Machine-learning estimates, not calculations

- monoclinic hafnia (#14), arsenic–phosphorus complex (AsO–PHf): ML-predicted DFT-HSE06 (remark: shallow levels aren't counted) transition level above valence band (+4/+2) 2.15 eV
- silicon carbide (SiC) (#216), V_Si-mediated Cd_Si diffusion, 3C, charge state +2: ML-estimated DFT-r2SCAN migration barrier 5.15 eV